Crystal, Functional, Interface energy [J m⁻²]
TiCo2Ga on AlGaN2(000-1), ML-DFT-r2SCAN, 1.37
ErGa₃/BAs(001) contact, ML-DFT-r2SCAN, 0.30
MoN/CdS(10-10) contact, ML-DFT-r2SCAN, -2.18
LaH₂/F-terminated diamond(001) contact, ML-DFT-r2SCAN, -3.36